Machine-learning estimates for real and hypothetical materials (not first-principles results):

With ML-HSE06 on a learned potential's paths, we obtain for V_Mg migration in Ba2MgO3 (C2/c, monoclinic) (ion charge: 2, path: the easiest) a diffusion barrier of 3.0 eV. Calculations on Ag_Ta in AgGeTaO5 (C2/c, monoclinic) with ML-r2SCAN with HSE06 band edges (remark: further charges may be stable) yield a (0/-1) charge transition level above the VBM of 1.0 eV. With ML-r²SCAN, we obtain for MgTiZn4 (Cm, monoclinic) an estimated bandgap energy of 0.0 eV. Calculations on TiTe2/monolayer GaSe with ML-r2SCAN+rVV10 yield an unrelaxed interfacial cleavage energy of 0.2 J/m². With ML-r2SCAN+rVV10, we obtain for non-crystalline Ge0.44Te0.37Ga0.11Sb0.08 (remark: a learned potential made the glass) an elastic modulus (E) of 39 GPa. With ML-HSE06, we obtain for ZrMn2P6H3O9 (P42/nmc) an estimated bandgap energy of 2.8 eV. Calculations on AlMo on amorphous ZrO2 with 7 O/nm² between them with ML-r²SCAN (remark: a learned potential made the glass) yield a work of separation with slabs frozen at the interface geometry of 3.1 J/m². With ML-HSE06+SOC, we obtain for the HgZnTe (Hg content 62.5%)/ZnMgTe (Zn content 68.75%) interface, pseudomorphic on MgS0.3125Te0.6875(001) (remark: this method failed a lab check) a barrier height for electrons going from the first layer to the second layer of 1.2 eV. With ML-r²SCAN, we obtain for the (010) surface of C9H10NO12Pr (P-1, triclinic) (from the bulk band edges) (remark: 4f levels left out) an ionization energy of 6.6 eV. With an ML model of the study of adsorption in HSE06 (starting from r2SCAN's structures), we obtain for the (331) surface of CaO (Fm-3m, cubic) an E_ads(F) from HSE06 of 0.1 eV. Calculations on Mg2CoIrAs2 (Ibam) with ML-r²SCAN yield an estimated bandgap energy of 0.0 eV. Calculations on a BaO(100) (Fm-3m)/ZnTe(100) (F-43m) heterostructure, lattice match 2 with ML-r2SCAN+rVV10 with HSE06 band edges yield a barrier height for holes going from the film to the substrate of -1.5 eV.